Formula & Method & Work of adhesion W$_{adh}$ for rigid separation [J/m²] \\
\hline
single-layer α-In$_2$Se$_3$ (octahedral In down) supported on VN(100) & ML-r²SCAN+rVV10 & 0.75 \\
single-layer InSe supported on RuO$_2$(110) & ML-r²SCAN+rVV10 & 0.35 \\